According to ML-DFT-HSE06, CaW2Se4 (P-1) has a predicted band gap of 1.33 eV.
At the ML-DFT-HSE06 level, C3H5ClN2O (P-1, triclinic) shows a predicted band gap of 4.51 eV.
At the ML-DFT-HSE06 level, PbSrCl4 (I41/amd, tetragonal) shows a predicted band gap of 5.10 eV.
At the ML-DFT-HSE06 level, MgGaCrS4 (Imma) shows a predicted band gap of 2.17 eV.
At the ML-DFT-HSE06 level, Sn4TeSe3 (P213) shows a predicted band gap of 1.31 eV.
According to ML-DFT-HSE06, Al2KGeAs (P3m1, trigonal) has a predicted band gap of 0.72 eV.
At the ML-GW (G0W0@HSE06) level, As2Te2S (R-3m, rhombohedral) shows a predicted band gap of 0.87 eV.
At the ML-DFT-HSE06 level, BaTlBr3 (Cmcm, orthorhombic) shows a predicted band gap of 4.41 eV.
At the ML-DFT-HSE06 level, ZnCaOTe (Pm, monoclinic) shows a predicted band gap of 2.81 eV.
At the ML-DFT-HSE06 level, MnLiSb (P4/nmm, tetragonal) shows a predicted band gap of 1.19 eV.
According to ML-DFT-HSE06, In3Cr2Y5Cl30 (C2, monoclinic) has a predicted band gap of 3.74 eV.
At the ML-DFT-HSE06 level, Ni2CuSrF8 (Cmmm, orthorhombic) shows a predicted band gap of 4.30 eV.
At the ML-DFT-HSE06 level, Ba6SrPtC2N9 (P-1) shows a predicted band gap of 0.81 eV.
At the ML-G0W0 with spin-orbit coupling level, Na2GeO2 (P-1) shows a predicted band gap of 3.51 eV.
According to ML-DFT-HSE06, LuMnO4 (P21/c, monoclinic) has a predicted band gap of 2.36 eV.
At the ML-DFT-HSE06 level, BiPdCaSr (F-43m, cubic) shows a predicted band gap of 0.00 eV.
At the ML-DD-r2SCANH with spin-orbit coupling level, ScMg2PN4 (I-4, tetragonal) shows a predicted band gap of 5.07 eV.
According to ML-DFT-HSE06, SnInNi3S2 (P2/m, monoclinic) has a predicted band gap of 0.00 eV.
According to ML-DFT-HSE06, NdPbO (P4/mmm, tetragonal) (remark: 4f levels left out) has a predicted band gap of 0.00 eV.
According to an ML model of an optimally tuned hybrid with spin-orbit coupling, In2ZnAg2S5 (Cm, monoclinic) has a predicted band gap of 1.61 eV.
At the ML-DFT-HSE06 level, Al2In4As5P (Cmc21) shows a predicted band gap of 1.36 eV.
According to ML-DFT-HSE06, Sn11ReAl2Sr4O19 (R-3m, rhombohedral) has a predicted band gap of 1.30 eV.
At the ML-DFT-HSE06 level, BaCaTa2AlGa2O10 (Pmmm) shows a predicted band gap of 0.05 eV.
At the ML-DFT-HSE06 level, W9IrFeCr3Ta12 (Pmma, orthorhombic) shows a predicted band gap of 0.00 eV.
At the ML-DFT-HSE06 level, SnScNaO4 (R32, rhombohedral) shows a predicted band gap of 4.63 eV.
At the ML-DFT-HSE06 level, Ga4Na4RbSbSe8 (P63/mmc, hexagonal) shows a predicted band gap of 1.65 eV.
At the ML-G0W0 with spin-orbit coupling level, Sr4Ba2H12O3 (P21/m, monoclinic) shows a predicted band gap of 5.11 eV.
At the ML-DFT-HSE06 level, Ba2Zn4AlSi3 (P-4m2) shows a predicted band gap of 0.00 eV.
According to ML-DFT-HSE06, LiK2Cs3As6O13 (C2, monoclinic) has a predicted band gap of 4.75 eV.
At the ML-DFT-HSE06 level, MoSc3O6 (Cmc21, orthorhombic) shows a predicted band gap of 2.47 eV.
At the ML-DFT-HSE06 level, LaSi3NiO10 (P212121) shows a predicted band gap of 2.29 eV.
At the ML-DFT-HSE06 level, CsSn(BO3)2 (P-1) shows a predicted band gap of 0.78 eV.